Learned estimates of DFT results for real and hypothetical materials (not calculations):

| Formula | Space group | System | Functional | Remark | Result |
|---|---|---|---|---|---|
| Ca4Sb2O | I4/mmm, tetragonal | Ho substitutional on Ca | ML-HSE06 | further charges may be stable; 4f levels left out | ε(+/0) − E_v 1.6 eV |
| Zn2Ge3Bi2O10 | I-42d, tetragonal | - | ML-HSE06 | - | estimated electronic band gap 3.3 eV |
| amorphous Hf66Y20Ti14 oxynitride with 45% N | - | - | ML-r2SCAN+rVV10 | a learned potential made the glass | material density 8.3 g/cm^3 |
| Hg2NF | Fd-3m | at 300 K | ML-r2SCAN | - | κ_lat without phonon-isotope scattering 1.4 W/m·K |
| Ba3Sr9Te8O4 | P-3m1 | - | ML-r2SCAN+rVV10 | without LO-TO splitting | highest-frequency Γ mode without LO–TO splitting 406 cm-1 |
| (010) Al3BC3 surface | Pnma, orthorhombic | - | ML-r2SCAN | - | surface energy per unit area 1.6 J/m² |
| CaGa2O4 | Imma | Ca migration by the interstitial mechanism, charge: 2, path: the easiest | ML-HSE06 on a learned potential's paths | - | diffusion barrier 0.3 eV |
| Ag3AsS3 | R3c | - | ML-r2SCAN | - | estimated electronic band gap 1.4 eV |
| Zr2PSi3 | Amm2 | - | ML-r2SCAN | - | ΔE_f -0.8 eV/atom |
| CaIn2O4 (calcium indium oxide) | Fd-3m, cubic | Cl substitutional on O, under the most favorable growth conditions for the defect | ML-r2SCAN with HSE06 band edges | further charges may be stable | formation energy (E_F = E_g/2) 0.1 eV |
| Sr2BeBiO6 | P21/c, monoclinic | - | ML-HSE06 | - | estimated electronic band gap 0.0 eV |
| Mg2SnS4 | I-4, tetragonal | neutral S-site vacancy, at the S-rich extreme | ML-r2SCAN+rVV10 | - | formation enthalpy 2.1 eV |